Every entry in this file is a machine-learned estimate of what the listed functional would return, not a calculated or measured result. Some random noise has been added.

Estimated HSE06 | a cluster of two Ga and one Be substituted next to a vacancy in Ge | total complex binding energy (summed formation energies of the neutral constituents minus that of the neutral cluster) | 1.8 eV
The predicted overall binding energy for the dopant-decorated vacancy SnN2V in Si (Fd-3m) (remark: all defects neutral), using estimated HSE06, is about 5.68 eV.
For the complex binding energy (sum of the two neutral formation energies minus that of the neutral pair) of the Pt interstitial paired with one Ge atom in place of a host Si atom at nearest-neighbour distance in Si (Fd-3m), estimated HSE06 yields 0.49 eV.
The pair binding strength (energy by which the neutral pair lies below its separate neutral constituents) that estimated HSE06 assigns to a single Cd atom replacing Si adjacent to an extra B atom between lattice sites in Si is 2.6 eV.
Our estimated HSE06 estimate of the stepwise interstitial binding energy for one Cl atom in an interstitial position trapped by the vacancy-dopant cluster SeV in silicon (remark: all defects neutral) is 3.9 eV.
Based on estimated HSE06, the sequential binding energy (energy with which the preformed neutral cluster holds one further neutral interstitial) for one O atom in an interstitial position held at a monovacancy with two Si substituted in its first shell in germanium is estimated at 3.4 eV.
Estimated HSE06 defect binding energy (pair and separate parts all uncharged, positive means bound) for a single As atom replacing Si and the Zr_i defect side by side in Si (Fd-3m): 0.5 eV.
Modelling the Co_i defect bound to a cluster of three Al substituted next to a vacancy in Si (Fd-3m) with estimated HSE06, one finds that the trap binding energy (last interstitial only, all species neutral, positive if trapped) is about 2.4 eV.
The estimated HSE06 functional places the neutral-pair binding energy (positive when the pair is more stable than its separate neutral parts) for the Zr-on-Si substitution adjacent to Hf on the Ge sublattice in SiGe (F-43m) at 2.7 eV.
Q: What is the estimated HSE06 binding energy (energy released when two neutral defects form a neutral pair) for a pair of adjacent defects in silicon comprising one B atom in an interstitial position and Au at an interstitial site? A: about 1.6 eV.
Method: estimated HSE06; property: neutral-state binding energy; structure: interstitial Sc next to one Pd atom in place of a host Ge atom in SiGe (F-43m); value: 2.5 eV.
The short answer is that the estimated HSE06 neutral-state binding energy for an extra Cr atom between lattice sites with interstitial Fe as its nearest neighbour in germanium is 1.8 eV.
